Estimates from a network trained on simulations for known or invented materials

Crystal; Space group; System; Functional; Heat of solution with respect to the pure elemental solute [eV]
fcc zinc metal; -; Bi as a dilute alloying solute; ML-r2SCAN meta-GGA; 1.5
Ga (elemental gallium); I4/mmm; Sb as a dilute alloying solute; ML-r2SCAN meta-GGA; 0.8